{"formula": "monolayer α-In2Se3 (tetrahedral In down) on HfSiS", "xc": "ML-r2SCAN+rVV10", "work of adhesion W_adh for rigid separation [J m-2]": 0.3}
{"formula": "monolayer PdSe2 on Nb(110)", "xc": "ML-r2SCAN+rVV10", "work of adhesion W_adh for rigid separation [J m-2]": 5.3}
{"formula": "1L SnS2 in contact with WSi2(110)", "xc": "ML-r2SCAN+rVV10", "work of adhesion W_adh for rigid separation [J m-2]": 3.2}
{"formula": "1L BiOI in contact with Ag(110)", "xc": "ML-r2SCAN+rVV10", "work of adhesion W_adh for rigid separation [J m-2]": 0.5}
{"formula": "monolayer PbI2 on Bi(0001)", "xc": "ML-r2SCAN+rVV10", "work of adhesion W_adh for rigid separation [J m-2]": 0.2}
{"formula": "monolayer PbI2 on PdBi2", "xc": "ML-r2SCAN+rVV10", "work of adhesion W_adh for rigid separation [J m-2]": 0.2}
{"formula": "1L h-BN in contact with Nb(110)", "xc": "ML-r2SCAN+rVV10", "work of adhesion W_adh for rigid separation [J m-2]": 1.0}
{"formula": "1L BiOCl in contact with Ti3C2Cl2", "xc": "ML-r2SCAN+rVV10", "work of adhesion W_adh for rigid separation [J m-2]": 0.2}
{"formula": "monolayer MoSe2 on W(100)", "xc": "ML-r2SCAN+rVV10", "work of adhesion W_adh for rigid separation [J m-2]": 2.1}
{"formula": "1L WSe2 in contact with VTe2", "xc": "ML-r2SCAN+rVV10", "work of adhesion W_adh for rigid separation [J m-2]": 0.3}
{"formula": "1L ZrSe2 in contact with Co(10-10)", "xc": "ML-r2SCAN+rVV10", "work of adhesion W_adh for rigid separation [J m-2]": 1.3}
{"formula": "1L h-BN in contact with Ti2CCl2", "xc": "ML-r2SCAN+rVV10", "work of adhesion W_adh for rigid separation [J m-2]": 0.3}